Machine-learning estimates, not calculations

We ran ML-predicted r2SCAN+rVV10 on Fm-3m Co2MnSn(111) on Fd-3m Bi2Ru2O7(111) and found that its work of separation is 3.1 J m⁻².
We ran ML-predicted r2SCAN+rVV10 on trigonal GaPO<sub>4</sub>(0001) with a hexagonal Re(0001) overlayer (remark: this method failed a lab check: work of separation) and found that its work of separation is 2.4 J m⁻².
We ran ML-predicted r2SCAN+rVV10 on CuZn(110) on top of orthorhombic perovskite-type LaScO<sub>3</sub>(010) (remark: this method failed a lab check: a work of adhesion's change between two substrates) and found that its work of separation is 1.4 J m⁻².
When orthorhombic inverse perovskite Sr<sub>3</sub>SiO(100) with a cubic FeNi<sub>3</sub>(100) overlayer is calculated with ML-predicted r2SCAN+rVV10 (remark: this method failed a lab check: work of separation), the work of separation is 1.3 J m⁻².
When cubic CuI(110) with an orthorhombic LaScO<sub>3</sub>(001) overlayer is calculated with ML-predicted r2SCAN+rVV10, the work of separation is 1 J m⁻².
When face-centered cubic Pb(111) with a cubic TiW(111) [bcc (111)] overlayer is calculated with ML-predicted r2SCAN+rVV10, the work of separation is 2.4 J m⁻².
We ran ML-predicted r2SCAN+rVV10 on trigonal IrGe<sub>4</sub>(0001) with a hexagonal VB<sub>2</sub>(10-11) overlayer and found that its work of separation is 2.3 J m⁻².
We ran ML-predicted r2SCAN+rVV10 on orthorhombic Ca<sub>2</sub>Sn(100) with a rhombohedral AlF<sub>3</sub>(01-12) overlayer and found that its work of separation is 0.8 J m⁻².
We ran ML-predicted r2SCAN+rVV10 on cubic Si(100) with a cubic KBr(110) overlayer and found that its work of separation is 0.5 J m⁻².
When I-4 ZnIn2Se4(001) on P63/mmc MoS2(0001) is calculated with ML-predicted r2SCAN+rVV10, the work of separation is 0.3 J m⁻².
We ran ML-predicted r2SCAN+rVV10 on rhombohedral Ga<sub>2</sub>O<sub>3</sub>(10-11) with a cubic C(110) overlayer and found that its work of separation is 2 J m⁻².
When C54 RuAl<sub>2</sub>(111) with a monoclinic V<sub>2</sub>O<sub>5</sub>(001) overlayer is calculated with ML-predicted r2SCAN+rVV10, the work of separation is 2.6 J m⁻².